These calculated values have been blurred a little, so none is exact.

The approximate PBE0 data give the E_bind (positive = bound) for (Al_Si-C_Si)× from Al_Si× + C_Si× for an aluminum atom occupying a silicon lattice site paired with a carbon atom occupying a silicon lattice site in α-quartz SiO₂ as about 1.04 eV.
This section concerns a lanthanum atom occupying a zirconium lattice site paired with a tantalum atom occupying a hafnium lattice site in monoclinic Hf1 O4 Zr1 (Pc, #7, ordered alloy), whose E_bind (positive = bound) for (La_Zr-Ta_Hf)• from La_Zr× + Ta_Hf• in approximate hybrid DFT (HSE06) is 0.41 eV.
The approximate DFT (r2SCAN) functional places the E_bind (positive = bound) for (B_Ga-Se_As)• from B_Ga× + Se_As• for a boron atom occupying a gallium lattice site paired with a selenium atom occupying an arsenic lattice site in zinc blende GaAs at about -0.55 eV.
Approximate hybrid DFT (HSE06) puts the E_bind (positive = bound) for (Hf_Zr-Mg_Zr)′′ from Hf_Zr× + Mg_Zr′′ for a hafnium atom occupying a zirconium lattice site paired with a magnesium atom occupying a zirconium lattice site in baddeleyite (ZrO₂) at about 0.07 eV.
Property: E_bind (positive = bound) for (Mg_Zn-Fᵢ)•• from Mg_Zn× + Fᵢ••; system: a magnesium atom occupying a zinc lattice site paired with an interstitial fluorine atom in monoclinic Ga1 In1 O4 Zn1 (P2/m, #10, ordered alloy) (remark: Mg_Zn–F_i can rearrange into a lower defect; F_i can rearrange into a lower defect); approximate hybrid DFT (HSE06) value: 0.54 eV.
For the E_bind (positive = bound) for Fermi level at the conduction band minimum for antimony at a substitutional site paired with antimony at a substitutional site in Ge-I, the approximate hybrid DFT (HSE06) value is 0.0 eV.
Next is a silicon atom occupying an aluminum lattice site paired with the aluminum vacancy in wurtzite AlN (remark: v_Al can rearrange into a lower defect), where approximate DFT (r2SCAN) puts the E_bind (positive = bound) for (Si_Al-V_Al)′′ from Si_Al• + V_Al′′′ at 1.64 eV.
For Ag on Zn's site next to Ga on Zn's site in wurtzite ZnO (P63mc), the E_bind (positive = bound) for Fermi level at the conduction band minimum at the approximate hybrid DFT (HSE06) level of theory is about 0.0 eV.
For antisite carbon on the silicon sublattice paired with a titanium atom occupying a silicon lattice site in 4H-SiC (P6₃mc, #186), the E_bind (positive = bound) for Fermi level at the conduction band minimum expected from approximate hybrid DFT (HSE06) is 0.80 eV.
Density functional theory with approximate DFT (r2SCAN) puts the E_bind (positive = bound) for (Si_La-Sr_La)′′ from Si_La′ + Sr_La′ for Si on La's site next to Sr on La's site in hexagonal La2O3 (P-3m1) at -0.26 eV.
For an aluminum atom occupying a lanthanum lattice site paired with a silicon atom occupying a lanthanum lattice site in hexagonal La₂O₃, the E_bind (positive = bound) for (Al_La-Si_La)•• from Al_La• + Si_La• at the approximate hybrid DFT (HSE06) level of theory is about -0.09 eV.
The short answer is that the approximate hybrid DFT (HSE06) E_bind (positive = bound) for (Mg_Hf-Mg_Hf)′′ from Mg_Hf′′ + Mg_Hf× for a magnesium atom occupying a hafnium lattice site paired with a magnesium atom occupying a hafnium lattice site in ferroelectric orthorhombic HfO₂ (remark: the host may rearrange around Mg_Hf(0)) is about 1.2 eV.
Within the approximate hybrid DFT (HSE06) approximation, the E_bind (positive = bound) for Fermi level at the conduction band minimum for a silver atom occupying a zinc lattice site paired with a magnesium atom occupying a zinc lattice site in wurtzite ZnO takes the value 0.0 eV.
The E_bind (positive = bound) for (C_O-Hᵢ)••••••• from C_O•••••• + Hᵢ• that approximate hybrid DFT (HSE06) assigns to C on O's site next to interstitial H in bixbyite In2O3 (Ia-3) (remark: C_O–H_i(+7) may not be converged; C_O(+6) may not be converged) is -1.43 eV.
[approximate hybrid DFT (HSE06)] The E_bind (positive = bound) for (As_Si-B_Si)× from As_Si• + B_Si′ for an arsenic atom occupying a silicon lattice site paired with a boron atom occupying a silicon lattice site in 4H-SiC is about 0.41 eV.
Our approximate hybrid DFT (HSE06) estimate of the E_bind (positive = bound) for (Sc_Hf-W_Hf)′ from Sc_Hf′ + W_Hf× for a scandium atom occupying a hafnium lattice site paired with a tungsten atom occupying a hafnium lattice site in monoclinic Hf1 O4 Zr1 (Pc, #7, ordered alloy) is about 0.3 eV.
In this work, the E_bind (positive = bound) for (Al_Zr-F_O)• from Al_Zr× + F_O• for Al on Zr's site next to F on O's site in monoclinic ZrO2 (P21/c) at the approximate DFT (r2SCAN) level is about 0.1 eV.
If you need the E_bind (positive = bound) for (Y_Ge-V_O)′ from Y_Ge′ + V_O× for an yttrium atom occupying a germanium lattice site paired with the oxygen vacancy in quartz-type GeO₂ (remark: the host may rearrange around Y_Ge–v_O(-1); Y_Ge can rearrange into a lower defect), approximate PBE0 gives 0.45 eV.
